Neural-network predictions for possibly hypothetical materials (not calculations)

Compound, Case, Method, Remark, Result
Fm-3m KCl(100) on R-3m Cs2O(10-14), -, ML-r2SCAN+rVV10, this method failed a lab check, interface separation energy 0.29 J m-2
β1-InMg3, (0001)-oriented surface, "ML-BEEF-vdW, on RPBE's structures", -, BEEF-vdW hydrogen adsorption energy E_ads -0.02 eV